{"compound": "AgGeTeSe", "space_group": "Pnnm", "method": "ML-r²SCAN+rVV10", "Im ε_inter at ħω = 1.5 eV": 5.77}